Hint: SbTe0.1Se0.9Br has an ML-estimated energy gap of 1.63 eV.
Hint: MgRuF$_6$ has an ML-estimated energy gap of 1.19 eV.
Hint: Nd(NaO)$_3$ has an ML-estimated energy gap of 5.60 eV.
Hint: Cs$_4$Zr$_3$Te$_9$ has an ML-estimated energy gap of 0.81 eV.
Hint: Cs1.96Rb0.04NaYI6 has an ML-estimated energy gap of 3.76 eV.
Hint: NaInP$_4$O$_{12}$ has an ML-estimated energy gap of 6.28 eV.
Hint: SrCoTeO (Cmcm, #63) has an ML-estimated energy gap of 1.43 eV.
Hint: BaPr$_2$Zn$_{0.01}$Ni$_{0.99}$O$_5$ has an ML-estimated energy gap of 2.07 eV.
Hint: Cu$_3$Mo$_3$Ga$_2$AuSe$_8$ has an ML-estimated energy gap of 1.05 eV.
Hint: Dy$_{0.5}$O$_3$Tb$_{1.5}$ has an ML-estimated energy gap of 4.87 eV.
Hint: CeCl0.9Br0.1O has an ML-estimated energy gap of 3.07 eV.
Hint: RbSbSeO has an ML-estimated energy gap of 2.30 eV.
Hint: Sr$_{0.15}$Ba$_{1.85}$Zn$_{0.2}$B$_2$S$_{5.2}$ has an ML-estimated energy gap of 3.39 eV.
Hint: KPH$_2$O$_{3.8}$S$_{0.2}$ has an ML-estimated energy gap of 6.34 eV.
Hint: Eu2Ga0.9In0.1Te4 has an ML-estimated energy gap of 1.10 eV.
Hint: GaH$_9$Br$_3$N$_3$ has an ML-estimated energy gap of 4.93 eV.